Neural-network predictions for known or invented materials (not calculations):

Q: What does ML-r2SCAN+rVV10 give for Sr3Ca2SiPbS8 (P-1, no. 2) (evaluated at temperature T = 300 K)?
A: The isochoric heat capacity is 1.54 MJ/(m³ K).

Task: estimate the ML-r2SCAN result for Ba2CaIrO6 (C2/m, no. 12) (evaluated at temperature T = 300 K).
Answer: isochoric heat capacity 2.32 MJ/(m³ K)

Task: estimate the ML-r2SCAN result for LaBiOS2 (Pmn2_1, no. 31) (evaluated at temperature T = 300 K).
Answer: isochoric heat capacity 1.67 MJ/(m³ K)

Task: estimate the ML-r2SCAN result for YF3 (yttrium trifluoride) (Pnma, no. 62) (evaluated at temperature T = 300 K).
Answer: isochoric heat capacity 2.96 MJ/(m³ K)

Task: estimate the ML-r2SCAN+rVV10 result for BaAgScTe2Se (Cmcm, no. 63) (evaluated at temperature T = 300 K).
Answer: isochoric heat capacity 1.41 MJ/(m³ K)

Task: estimate the ML-r2SCAN+rVV10 result for CsNa2Au3As2 (R-3m, no. 166) (evaluated at temperature T = 300 K).
Answer: isochoric heat capacity 1.62 MJ/(m³ K)

Q: What does ML-r2SCAN+U give for Ra3Ni2O5 (Immm, no. 71) (evaluated at temperature T = 300 K)?
A: The isochoric heat capacity is 2.16 MJ/(m³ K).

Task: estimate the ML-r2SCAN result for YS2 (yttrium disulfide) (C2/m, no. 12) (evaluated at temperature T = 300 K).
Answer: isochoric heat capacity 1.62 MJ/(m³ K)